Surrogate-model predictions for known or invented materials (not simulated directly).

an ML model of a dielectric-dependent hybrid+SOC predicts that KNbO3/YLuO3 on BaSnO3(001) (remark: this method failed a lab check) has a conduction band discontinuity ΔE_c (positive if higher in YLuO₃) of 3.6 eV.
an ML model of a dielectric-dependent hybrid+SOC gives the Y₀.₅Bi₀.₅Al₀.₇₅Sc₀.₂₅O₃/SrTiO₃ heterojunction on NaNbO₃(001) (remark: this method failed a lab check) a conduction band discontinuity ΔE_c (positive if higher in SrTiO₃) of -1.3 eV.
an ML model of a dielectric-dependent hybrid+SOC predicts that the LaAl₀.₂₅Lu₀.₇₅O₃/LaAl₀.₅Sc₀.₅O₃ heterojunction on SrTiO₃(001) (remark: this method failed a lab check) has a conduction band discontinuity ΔE_c (positive if higher in LaAl₀.₅Sc₀.₅O₃) of -0.6 eV.
an ML model of a dielectric-dependent hybrid+SOC predicts that the SrZrO₃/YInO₃ heterojunction on Ba₀.₅Pb₀.₅TiO₃(001) (remark: this method failed a lab check) has a conduction band discontinuity ΔE_c (positive if higher in YInO₃) of -0.4 eV.
an ML model of a dielectric-dependent hybrid+SOC gives the Ba₀.₅Ca₀.₅HfO₃/La₀.₅Y₀.₅ScO₃ heterojunction on PbSn₀.₅Ti₀.₅O₃(001) (remark: this method failed a lab check) a conduction band discontinuity ΔE_c (positive if higher in La₀.₅Y₀.₅ScO₃) of 0.8 eV.
an ML model of a dielectric-dependent hybrid+SOC gives the β-In₀.₂₅Ga₁.₇₅O₃/β-Al₁.₂₅Ga₀.₇₅O₃ heterojunction on β-Ga₂O₃(001) (remark: this method failed a lab check) a conduction band discontinuity ΔE_c (positive if higher in β-Al₁.₂₅Ga₀.₇₅O₃) of 1.3 eV.
an ML model of a dielectric-dependent hybrid+SOC gives β-Al0.25Ga1.75O3/β-Al0.75In0.5Ga0.75O3 on β-Al0.5In0.5GaO3(−201) (remark: this method failed a lab check) a conduction band discontinuity ΔE_c (positive if higher in β-Al₀.₇₅In₀.₅Ga₀.₇₅O₃) of 0.2 eV.
an ML model of a dielectric-dependent hybrid+SOC predicts that β-Al1.5In0.25Ga0.25O3/β-Al1.25Ga0.75O3 on β-AlGaO3(001) (remark: this method failed a lab check) has a conduction band discontinuity ΔE_c (positive if higher in β-Al₁.₂₅Ga₀.₇₅O₃) of 0.3 eV.
an ML model of a dielectric-dependent hybrid+SOC predicts that La0.5Y0.5Sc0.25In0.75O3/SrZrO3 on Ca0.5Pb0.5HfO3(001) (remark: this method failed a lab check) has a conduction band discontinuity ΔE_c (positive if higher in SrZrO₃) of -0.2 eV.
an ML model of a dielectric-dependent hybrid+SOC gives the Sr₀.₅Ca₀.₅HfO₃/PbSnO₃ heterojunction on PbHfO₃(001) (remark: this method failed a lab check) a conduction band discontinuity ΔE_c (positive if higher in PbSnO₃) of -2.5 eV.
an ML model of a dielectric-dependent hybrid+SOC gives the La₀.₅Bi₀.₅ScO₃/BiAl₀.₅Sc₀.₅O₃ heterojunction on SrTiO₃(001) (remark: this method failed a lab check) a conduction band discontinuity ΔE_c (positive if higher in BiAl₀.₅Sc₀.₅O₃) of -0.6 eV.
an ML model of a dielectric-dependent hybrid+SOC predicts that β-AlIn0.25Ga0.75O3/β-In0.5Ga1.5O3 on β-Al0.25Ga1.75O3(001) (remark: this method failed a lab check) has a conduction band discontinuity ΔE_c (positive if higher in β-In₀.₅Ga₁.₅O₃) of -0.9 eV.
an ML model of a dielectric-dependent hybrid+SOC predicts that the CaZr₀.₂₅Sn₀.₇₅O₃/NaNbO₃ heterojunction on BiAl₀.₇₅Lu₀.₂₅O₃(001) (remark: this method failed a lab check) has a conduction band discontinuity ΔE_c (positive if higher in NaNbO₃) of -2.0 eV.
an ML model of a dielectric-dependent hybrid+SOC predicts that the β-Al₀.₅In₀.₂₅Ga₁.₂₅O₃/β-Al₀.₇₅Ga₁.₂₅O₃ heterojunction on β-Al₀.₅In₀.₅GaO₃(2̄01) (remark: this method failed a lab check) has a conduction band discontinuity ΔE_c (positive if higher in β-Al₀.₇₅Ga₁.₂₅O₃) of 0.2 eV.
an ML model of a dielectric-dependent hybrid+SOC gives the BiInO₃/BiYO₃ heterojunction on LaInO₃(001) (remark: this method failed a lab check) a conduction band discontinuity ΔE_c (positive if higher in BiYO₃) of 0.5 eV.
an ML model of a dielectric-dependent hybrid+SOC predicts that the β-Al₀.₅In₀.₂₅Ga₁.₂₅O₃/β-Al₁.₂₅In₀.₂₅Ga₀.₅O₃ heterojunction on β-Al₁.₂₅Ga₀.₇₅O₃(010) (remark: this method failed a lab check) has a conduction band discontinuity ΔE_c (positive if higher in β-Al₁.₂₅In₀.₂₅Ga₀.₅O₃) of 0.6 eV.